Crystal; Symmetry; System; Method; Remark; Result
MgO(001) (rock salt type) with an Y(0001) overlayer; -; -; ML-r2SCAN+rVV10 with HSE06 band edges; -; Schottky barrier height for electrons 1.97 eV
amorphous Al₂O₃/HfZr interface, with 7 interfacial O atoms per nm²; -; -; ML-DFT (r2SCAN); "a learned potential made the glass; this method failed a lab check"; metal gate effective work function 3.49 eV
β-AlGaO3/β-Al1.5In0.25Ga0.25O3 on β-Al0.5Ga1.5O3(001); -; -; an ML model of a dielectric-dependent hybrid with spin–orbit coupling; this method failed a lab check; VBM of β-AlGaO₃ relative to β-Al₁.₅In₀.₂₅Ga₀.₂₅O₃ 0.15 eV
CsNa₃PbO₄; P-1, No. 2; -; ML-DFT (r2SCAN); -; conduction-band effective mass 0.48 m_0
melt-quenched amorphous W₁₁Ge₃₃Sb₃₆S₂₀; -; -; ML-r2SCAN+rVV10; a learned potential made the glass; Young's modulus (Y) 46.8 GPa
KBa₃SbTe₂; Cc, No. 9; -; ML-r2SCAN+rVV10; -; static dielectric constant 13.6
Yb₃Ge₅/AlN(000-1); -; -; ML-DFT (r2SCAN); -; interface energy per unit area 1.93 J/m^2
LaGa₃SnP; Cmcm, No. 63; -; ML-DFT (r2SCAN); -; formation energy -0.50 eV/atom
Zn₃Ag₂Fe₄(001); P-1, No. 2; -; ML-RPBE; -; E_ad of S using RPBE -0.78 eV
Zn₂I₅Cl; Cm, No. 8; -; ML-hybrid DFT (HSE06); -; predicted band-gap energy 2.45 eV
CdGaAsSe(11-20); R3m, No. 160; from the bulk band edges; ML-DFT (r2SCAN); -; ionization potential (IP) 5.37 eV
melt-quenched amorphous (P₂O₅)₀.₄₅(SiO₂)₀.₄₅(Na₂O)₀.₁₀₁; -; -; ML-r2SCAN+rVV10; a learned potential made the glass; ρ 2.44 g/cm³
amorphous Al45P42Ga13 oxide; -; -; ML-r2SCAN with HSE06's shift; "a learned potential made the glass; this method failed a lab check"; predicted E_g (Tauc) 6.10 eV
Ag₈Hg₃Ge₄WO₁₆; I4/mmm, No. 139; -; ML-hybrid DFT (HSE06); -; predicted band-gap energy 0.08 eV
Cd₃ZnO₄; P-43m, No. 215; -; ML-HSEsol; -; ε_inf 4.82
Y₉Sc₄Bi₃Se₂₄; P2₁/m, No. 11; at 300 K; ML-DFT (r2SCAN); -; isotopically pure lattice thermal conductivity 1.09 W m⁻¹ K⁻¹